Estimates, from a fitted model

Columns: ML-estimated mean atomic volume [Å³]; ML-estimated thermal conductivity [W/(cm K)]; ML-estimated characteristic Debye temperature [kelvins]; ML-estimated indentation hardness [HV]; ML-estimated formation enthalpy [eV atom⁻¹]
RbH10 = 13.35 0.0221 182 58 0.03
Cs0.05Na0.95GdP2H4CO7 = 11.22 0.0183 390 337 -2.01
BaGeMnS₄ = 25.4 0.0139 248 230 -1.28
Cr₁₂Li₂₁O₁₆Tl₃ = 10.58 0.0339 484 505 -1.61
F₅H₇N₆O₂SV = 10.33 0.0139 287 136 -0.82
Ba0.44Sr0.56SnO3 = 13.48 0.0377 519 997 -2.59
Al₂Cl₃O₉P₃ = 15.69 0.0334 404 502 -2.56
GeNi₃Sb = 13.94 0.185 313 505 -0.31
Ba3.92Be0.08Si3Br2 = 32.5 0.0226 210 240 -1.25
BrHoO₄W (C2/m, #12) = 17.45 0.0265 255 398 -2.70
SrH4Br2O2 = 15.21 0.0121 239 84 -1.55
AgBaFe₃Se₆ = 23.9 0.0103 187 167 -0.72
Mn₇SbAs₀.₉₂P₀.₀₈O₁₂ = 12.17 0.0304 442 588 -1.95
O₂RbTb = 17.32 0.0323 350 426 -2.99
FIOPb₂ = 24.0 0.0054 137 121 -1.45
As₂Ir₂Sm = 17.72 0.104 259 583 -0.82